Wherever a method is named below, the value is a machine-learned estimate of what it would give, not a calculation or measurement. Some random noise has been added.

Within ML-estimated HSE06, the Eb for neutral pair from neutral constituents (positive = bound) for a Mn–C defect pair (Mn_{Ge}–C_{Si}) in zinc-blende Si0.5Ge0.5 (ordered alloy) comes to about 0.5 eV.
What does ML-estimated HSE06 give for the E_bind (isolated defects minus complex) for neutral defects of a complex of a Ti substitutional and a C substitutional in α-Ge? 1.3 eV.
System: a complex of palladium incorporated on the germanium sublattice and aluminum incorporated on the silicon sublattice in zinc blende Si0.5Ge0.5 (F-43m, atomically ordered alloy); functional: ML-estimated HSE06; binding energy of the complex (positive means attraction) for neutral defects: 0.5 eV.
For a vacancy of Si next to Ba on Si's site in zinc-blende SiGe (F-43m, an ordered alloy), ML-estimated HSE06 gives the binding energy (positive if they attract) (between neutral defects) as 3.0 eV.
The binding energy (positive if they attract) (between neutral defects) for the Ti$_{i}$-Au$_{Si}$ complex in Si, according to ML-estimated HSE06, is 1.7 eV.
Property: pair binding energy for neutral pair from neutral constituents (isolated defects minus complex); system: the sulfur interstitial adjacent to the tantalum interstitial in Si; ML-estimated HSE06 value: about 0.6 eV.
In the ML-estimated HSE06 description of a molybdenum–niobium defect pair ($\mathrm{Mo_{i}}$–$\mathrm{Nb_{i}}$) in diamond-cubic Ge, the pair binding energy for neutral pair from neutral constituents (positive means attraction) is 1.76 eV.
For the complex formed by substitutional Si and Nb at an interstitial site (Si_Ge–Nbᵢ) in diamond-cubic germanium (No. 227), the ML-estimated HSE06 association energy (neutral pair from neutral constituents, isolated defects minus complex) is 0.5 eV.
ML-estimated HSE06 sequential binding energy (energy with which the preformed neutral cluster holds one further neutral interstitial) for the complex formed when hafnium at an interstitial site joins a monovacancy with two Si substituted in its first shell in germanium: 3.5 eV.
